Estimates, from a fitted model

ML-estimated Debye temperature Θ_D [K]:
ZrScNb, 256
Ir0.1Pt0.9, 237
AuGeRu, 262
Cr2(TeO4)3, 494
Cu0.05Zr0.97P0.03Te3, 182
PtSb2Sr, 219
Y0.65Zr0.35Mn2, 338
Na2Cr3As3, 246
Fe0.1Ir0.9, 383
Li5Sn4, 258
Ba0.445Sr0.445Ir4P12, 397
GeBMo, 575
SrLi2Mg2Ge2 (R-3m), 368
KTaB2O6, 389
CoPSi, 631
Ba4MoP4, 225